Learned estimates of DFT results for materials that may not exist.

When a Se(Te) center in Ag2GeTe2Se (No. 36) (in the growth environment that most promotes this defect) is calculated with ML-r2SCAN+rVV10 with HSE06 band edges (remark: further charges may be stable), the formation energy ΔEf with the Fermi level at the center of the bandgap is 0.04 eV. When a Hf(i) center in Sr4Hf3S10 (No. 139) (in the growth environment that most promotes this defect) is calculated with ML-r2SCAN with HSE06 band edges (remark: further charges may be stable), the formation energy ΔEf with the Fermi level at the center of the bandgap is -1.39 eV. We ran ML-r2SCAN with HSE06 band edges on Fe vacancy in Tb4AlFeO9 (P1) (in the growth that favours it most) (remark: further charges may be stable) and found that its formation energy ΔEf with the Fermi level at the center of the bandgap is 2.07 eV. When Zn on Se's site in BeZn2CdSe4 (Pmn21) (in the growth that favours it most) is calculated with ML-r2SCAN+rVV10 with HSE06 band edges (remark: further charges may be stable), the formation energy ΔEf with the Fermi level at the center of the bandgap is 2.66 eV. When Li on Pb's site in Pb2NbO2(SeO3)2Cl (P21) (in the growth that favours it most) is calculated with ML-r2SCAN with HSE06 band edges (remark: further charges may be stable), the formation energy ΔEf with the Fermi level at the center of the bandgap is 0.87 eV. We ran an ML model of the study of a defect (r2SCAN+rVV10, against HSE06's band edges) on Ba vacancy in Ba3SiSe (Pnma) (remark: further charges may be stable) and found that its mid-gap defect formation energy in the most favourable chemical-potential limit is 1.87 eV. When a Hf(i) center in ZnInSbSe (No. 160) is calculated with an ML model of the study of a defect (r2SCAN+rVV10, against HSE06's band edges) (remark: further charges may be stable), the mid-gap defect formation energy in the most favourable chemical-potential limit is 3.18 eV. We ran ML-r2SCAN+rVV10 with HSE06 band edges on a Ba(Ga) center in Ga4SbAs3 (No. 215) (in the growth environment that most promotes this defect) (remark: further charges may be stable) and found that its formation energy ΔEf with the Fermi level at the center of the bandgap is 3.57 eV. When a Zn(Bi) center in bismuth oxytelluride (No. 139) is calculated with an ML model of the study of a defect (r2SCAN, against HSE06's band edges) (remark: further charges may be stable), the mid-gap defect formation energy in the most favourable chemical-potential limit is 1.23 eV. We ran ML-r2SCAN with HSE06 band edges on a Cl(O) center in YDS (No. 12) (in the growth environment that most promotes this defect) (remark: further charges may be stable) and found that its formation energy ΔEf with the Fermi level at the center of the bandgap is 1.25 eV. When a H(i) center in 6H-Ba4Ta2O9 (No. 176) (in the growth environment that most promotes this defect) is calculated with ML-r2SCAN with HSE06 band edges (remark: further charges may be stable), the formation energy ΔEf with the Fermi level at the center of the bandgap is 0.77 eV. When a F(O) center in Ca4Ta2O9 (No. 14) (in the growth environment that most promotes this defect) is calculated with ML-r2SCAN with HSE06 band edges (remark: further charges may be stable), the formation energy ΔEf with the Fermi level at the center of the bandgap is -0.83 eV. When a Mg(i) center in Li2Mg2(SeO4)3 (No. 60) (in the growth environment that most promotes this defect) is calculated with ML-r2SCAN with HSE06 band edges (remark: further charges may be stable), the formation energy ΔEf with the Fermi level at the center of the bandgap is 2.36 eV. When a C(Sb) center in Nb2Ir2GaSb (No. 122) (in the growth environment that most promotes this defect) is calculated with ML-r2SCAN with HSE06 band edges (remark: further charges may be stable), the formation energy ΔEf with the Fermi level at the center of the bandgap is 5.70 eV. We ran ML-r2SCAN with HSE06 band edges on a Ga(Ti) center in tetragonal zinc orthotitanate (in the growth environment that most promotes this defect) (remark: further charges may be stable) and found that its formation energy ΔEf with the Fermi level at the center of the bandgap is 0.38 eV. We ran ML-r2SCAN+rVV10 with HSE06 band edges on a Sn(In) center in InAl2As3 (No. 9) (in the growth environment that most promotes this defect) (remark: further charges may be stable) and found that its formation energy ΔEf with the Fermi level at the center of the bandgap is 0.25 eV. When interstitial H in Zr2ON2 (C2/m) is calculated with an ML model of the study of a defect (r2SCAN, against HSE06's band edges) (remark: further charges may be stable), the mid-gap defect formation energy in the most favourable chemical-potential limit is 0.49 eV. We ran an ML model of the study of a defect (r2SCAN, against HSE06's band edges) on F on O's site in GeO2 (R-3c) (remark: further charges may be stable) and found that its mid-gap defect formation energy in the most favourable chemical-potential limit is -0.39 eV. We ran ML-r2SCAN+rVV10 with HSE06 band edges on a H(S) center in BaAu2SnS4 (No. 20) (in the growth environment that most promotes this defect) (remark: further charges may be stable) and found that its formation energy ΔEf with the Fermi level at the center of the bandgap is 2.08 eV. When a Co(i) center in indium monosulfide (No. 139) is calculated with an ML model of the study of a defect (r2SCAN, against HSE06's band edges) (remark: further charges may be stable), the mid-gap defect formation energy in the most favourable chemical-potential limit is 1.06 eV. When a F(Se) center in Zn2SeS (No. 156) (in the growth environment that most promotes this defect) is calculated with ML-r2SCAN with HSE06 band edges (remark: further charges may be stable), the formation energy ΔEf with the Fermi level at the center of the bandgap is 0.91 eV. We ran ML-r2SCAN with HSE06 band edges on a H(i) center in Ag2Al2TeS3 (No. 5) (in the growth environment that most promotes this defect) (remark: further charges may be stable) and found that its formation energy ΔEf with the Fermi level at the center of the bandgap is 1.57 eV. When a Mg(Al) center in ScAl3N4 (No. 38) is calculated with an ML model of the study of a defect (r2SCAN, against HSE06's band edges) (remark: further charges may be stable), the mid-gap defect formation energy in the most favourable chemical-potential limit is 0.42 eV. When a Li(i) center in GaBi7O12 (No. 148) is calculated with an ML model of the study of a defect (r2SCAN, against HSE06's band edges, with one trapped carrier's self-interaction removed) (remark: further charges may be stable), the mid-gap defect formation energy in the most favourable chemical-potential limit is 0.61 eV.